Formula & Theory & Remark & Result \\
\hline
Nb$_2$PdTe$_6$ (2L) & ML-r2SCAN+rVV10 & this method failed a lab check & ideal work of separation 0.360 J m-2 \\
amorphous La77Ba14B9 oxide & ML-r2SCAN & a learned potential made the glass & dielectric constant κ (static) 23.4 \\